Estimated by a model fitted to DFT

Q: What does surrogate DFT-HSE06 give for the In_Sc-Zn_Sc complex in bixbyite scandia?
A: The pairing energy for Fermi energy at mid-gap (energy cost of separating the pair) is 0.09 eV.

Q: What does ML-estimated DFT-HSE06 give for the Ca_Sn-Ga_Sn complex in cassiterite (tin dioxide)?
A: The pairing energy for Ca_Sn (q = 0) + Ga_Sn (q = 0) → (Ca_Sn-Ga_Sn) (q = 0) (energy cost of separating the pair) is 1.13 eV.

Q: What does estimated DFT-HSE06 give for the C_N-F_N complex in wurtzite gallium nitride?
A: The pairing energy for C_N (q = -1) + F_N (q = +2) → (C_N-F_N) (q = +1) (energy cost of separating the pair) is 1.12 eV.

Task: estimate the ML-predicted DFT-HSE06 result for the Na_Ti-Sn_Sr complex in tetragonal STO.
Answer: pairing energy for Na_Ti (q = -1) + Sn_Sr (q = +2) → (Na_Ti-Sn_Sr) (q = +1) (energy cost of separating the pair) 0.56 eV

Task: estimate the ML-estimated DFT-HSE06 result for the Cu_i-O_i complex in zinc-blende indium phosphide.
Answer: pairing energy for Cu_i (q = +1) + O_i (q = 0) → (Cu_i-O_i) (q = +1) (energy cost of separating the pair) 0.2 eV

Q: What does estimated DFT-HSE06 give for the Ge_Mo-Ge_Mo complex in 2H-molybdenum disulphide?
A: The pairing energy for Ge_Mo (q = -1) + Ge_Mo (q = -1) → (Ge_Mo-Ge_Mo) (q = -2) (energy cost of separating the pair) is -0.07 eV.

Task: estimate the surrogate DFT-HSE06 result for the Cd_Hf-S_O complex in baddeleyite-type hafnia.
Answer: pairing energy for Fermi level at the host's own trapped hole's level (energy cost of separating the pair) 1.76 eV

Q: What does ML-predicted DFT-HSE06 give for the H_i-Mn_i complex in diamond cubic silicon in #227?
A: The pairing energy for Fermi energy at the valence band edge (energy cost of separating the pair) is 0.57 eV.

Q: What does ML-DFT-HSE06 give for the Ag_Ge-Sr_Ge complex in α-quartz germania?
A: The pairing energy for Fermi energy at the conduction band edge (energy cost of separating the pair) is -2.07 eV.

Task: estimate the estimated DFT-HSE06 result for the Ge_B-Mg_B complex in hexagonal boron nitride.
Answer: pairing energy for neutral defects (energy cost of separating the pair) 2.88 eV

Q: What does ML-estimated DFT-HSE06 give for the Vac_Ge-Ni_i complex in zinc-blende Si0.5Ge0.5 (ordered alloy)?
A: The pairing energy for Vac_Ge (q = 0) + Ni_i (q = 0) → (Vac_Ge-Ni_i) (q = 0) (energy cost of separating the pair) is 1.54 eV.

Q: What does ML-DFT-HSE06 give for interstitial Fe next to interstitial H in rhombohedral LaAlO3 in R-3c?
A: The pairing energy for Fe_i (q = +1) + H_i (q = +1) → (Fe_i-H_i) (q = +2) (energy cost of separating the pair) is 0.08 eV.

Task: estimate the ML-DFT-HSE06 result for the S_O-O_i complex in A-type lanthana.
Answer: pairing energy for S_O (q = +6) + O_i (q = 0) → (S_O-O_i) (q = +6) (energy cost of separating the pair) 2.28 eV

Q: What does ML-predicted DFT-HSE06 give for a complex of a Zr vacancy defect and vanadium in an interstitial position in m-zirconium dioxide?
A: The pairing energy for Vac_Zr (q = -4) + vanadium_i (q = +3) → (Vac_Zr-vanadium_i) (q = -1) (energy cost of separating the pair) is 5.16 eV.

Q: What does ML-predicted DFT-HSE06 give for the As_O-C_O complex in alpha-aluminum oxide in #167?
A: The pairing energy for As_O (q = +3) + C_O (q = +4) → (As_O-C_O) (q = +7) (energy cost of separating the pair) is -0.87 eV.

Q: What does ML-DFT-HSE06 give for the P_S-Be_i complex in zinc-blende ZnS in #216?
A: The pairing energy for P_S (q = -1) + Be_i (q = +2) → (P_S-Be_i) (q = +1) (energy cost of separating the pair) is 1.65 eV.